ML-RPBE gives the (0001) face of Pd2Ni3 [R-3m] a sulfur adsorption energy calculated with the RPBE functional of -0.65 eV.
ML-DFT-r2SCAN predicts that the (0001) surface of Ni2InSi2 [P-3m1] has a H adsorption energy (r2SCAN) of -0.17 eV.
an ML model of the study of adsorption in HSE06+D4 (starting from r2SCAN's structures) gives the (001) surface of Sn3Se2 [I4/mmm] a ΔE_ads(OH) at the HSE06-D4 level of 0.51 eV.
ML-RPBE gives the (010) face of Ga5Pd3Y2 [Ibam] an oxygen adsorption energy calculated with the RPBE functional of -1.03 eV.
an ML model of the study of adsorption in HSE06+D4 (starting from r2SCAN+rVV10's structures) gives the (110) face of ReNb8 [I4/mmm] a ΔE_ads(CO) at the HSE06-D4 level of -2.99 eV.
an ML model of the study of adsorption in HSE06 (starting from r2SCAN's structures) gives the (112) surface of Ta6NbNi15Sn [P-4m2] a HSE06 adsorption energy of OH of -1.56 eV.
ML-RPBE predicts that the (201) face of Al3Au4MgSr2 [P-4m2] has an oxygen adsorption energy calculated with the RPBE functional of -1.67 eV.
ML-RPBE gives the (101) face of TaThN [P4/nmm] a CO adsorption energy (RPBE) of -2.55 eV.
an ML model of the study of adsorption in HSE06 (starting from r2SCAN's structures) predicts that the (0001) surface of V4SiC2P [P-6m2] has a HSE06 adsorption energy of HCOO of -2.65 eV.
ML-RPBE gives the (100) face of Ac2Na2TeO5 [P-1] an oxygen adsorption energy calculated with the RPBE functional of 1.42 eV.
an ML model of the study of adsorption in HSE06+D4 (starting from r2SCAN+rVV10's structures) predicts that the (0001) face of PtGeAsTe [R3m] has a ΔE_ads(COOH) at the HSE06-D4 level of -0.10 eV.
ML-DFT-r2SCAN predicts that the (001) face of ZnPd6V [P4/mmm] has a F adsorption energy (r2SCAN) of -0.19 eV.